Approximate values: calculated results with some random noise added.

The Eb (neutral pair from neutral constituents, energy released on pairing) that approximate HSE06 assigns to a complex of a manganese-for-gallium substitution and a missing gallium atom in wurtzite GaN (P6_3mc, no. 186) is 0.89 eV.
The Eb (neutral pair from neutral constituents, energy released on pairing) obtained with approximate HSE06 for a complex of an oxygen-for-carbon substitution and a hydrogen interstitial in 4H-SiC (P6_3mc, no. 186) is 2.25 eV.
Turning to a complex of an aluminum-for-zinc substitution and an aluminum-for-zinc substitution in zinc-blende ZnSe (F-43m, no. 216), the approximate HSE06 Eb (neutral pair from neutral constituents, energy released on pairing) amounts to -0.52 eV.
According to approximate HSE06, the Eb (neutral pair from neutral constituents, energy released on pairing) for As on N's site next to O on N's site in wurtzite GaN (P63mc) equals about -0.12 eV.
What does approximate HSE06 give for the Eb (neutral pair from neutral constituents, energy released on pairing) of a complex of a beryllium-for-indium substitution and a phosphorus antisite on the indium site in cubic InP (F-43m, no. 216)? 1.09 eV.
Note that the approximate HSE06 Eb (neutral pair from neutral constituents, energy released on pairing) for a complex of an arsenic antisite on the gallium site and a boron-for-gallium substitution in ZB GaAs is about 0.16 eV.
For the Eb (neutral pair from neutral constituents, energy released on pairing) for a complex of a gallium-for-aluminum substitution and a zinc-for-aluminum substitution in 2H-AlN, the approximate HSE06 value is about 0.22 eV.
Approximate HSE06 Eb (neutral pair from neutral constituents, energy released on pairing) for P on Si's site next to a vacancy of O in ZrSiO4 (I41/amd): 1.6 eV.
For a system consisting of a complex of a beryllium-for-boron substitution and a silicon-for-arsenic substitution in cubic BAs (F-43m, no. 216), the approximate HSE06 Eb (neutral pair from neutral constituents, energy released on pairing) is about -0.58 eV.
